Approximate values from a learned model for materials that may not exist (not first-principles results)

Q: What does ML-r²SCAN+rVV10 give for Bi2Pt4Sr3 [R-3m]?
A: The predicted E_gap is 0.00 eV.

Task: estimate the ML-r²SCAN with HSE06 band edges result for CrP2 on Si(110), with segregated P (remark: this method failed a lab check).
Answer: electron Schottky barrier 0.31 eV

Task: estimate the ML-DD-RSH-CAM result for N_{O} in As2O5 [Fdd2] (remark: further charges may be stable).
Answer: (-/0) charge transition level above the VBM 4.26 eV

Task: estimate the ML-r²SCAN result for B3Hf2 [Cmcm].
Answer: predicted E_gap 0.00 eV

Q: What does ML-r²SCAN give for amorphous Ni80Bi8Zr12 (remark: a learned potential made the glass; the modulus is about 15% above a fully relaxed glass's)?
A: The elastic modulus is 102 GPa.

Task: estimate the ML-r²SCAN with HSE06 band edges result for N on O's site in Ca11Al14O32 [C2] (in the growth that favours it most) (remark: further charges may be stable).
Answer: midgap formation energy 2.42 eV

Q: What does ML-r²SCAN give for the MgPd/BP (110) interface?
A: The interfacial energy is 1.67 J/m2.

Task: estimate the ML-r²SCAN+rVV10 result for amorphous Hf29P18As10Se43 (remark: a learned potential made the glass).
Answer: energy of formation -1.01 eV atom⁻¹

Task: estimate the ML model of the study of adsorption in HSE06+D4 (starting from r²SCAN's structures) result for the Ga4Nd2O9 (001) surface [Pbam].
Answer: hydrogen adsorption energy E_ads at the HSE06-D4 level 0.72 eV

Q: What does ML-r²SCAN+rVV10 give for AuKNa2P4Yb4 [C2/c]?
A: The predicted E_gap is 0.00 eV.

Q: What does ML-r²SCAN+rVV10 give for RbS3SnTl [C2/m]?
A: The r2SCAN-BTE orientationally averaged lattice thermal conductivity at 300 K in the isotopically pure limit is 0.49 W m⁻¹ K⁻¹.

Task: estimate the ML-r²SCAN+rVV10 result for ordered KTe0.5Se1.5 [P2_1/c].
Answer: mh* 3.7 mₑ